* Ir2NbSc3Ti10 (I4/mmm): ML-r2SCAN meta-GGA plasma frequency 2.3 eV
* Co2Pt (Pnma): ML-r2SCAN meta-GGA plasma frequency 5.3 eV